Formula; Space group; System; Method; Remark; Result
AlCuSi7GeSe6; R-3c; -; ML-r2SCAN+rVV10; -; isotope-pure κph at T = 300 K, averaged over directions (BTE, r2SCAN) 7.1 W m⁻¹ K⁻¹
HgTe (mercury telluride); P42/mnm; (110) face; ML-r2SCAN meta-GGA; -; specific surface energy 0.09 J/m^2
Sr8CaMg3V6; Cc; -; ML-r2SCAN meta-GGA; -; plasma frequency 1.33 eV
KPO3 (potassium metaphosphate); P21/c; Ba atom occupying a K lattice site, optimal growth conditions for forming the defect; ML-r2SCAN with HSE06 band edges; further charges may be stable; midgap formation energy 0.05 eV